Machine-learning estimates, not calculations

When Im-3m W(111) on Pnma TiB(101) is calculated with surrogate r²SCAN+rVV10, the W<sub>sep</sub> is 4.91 J m-2.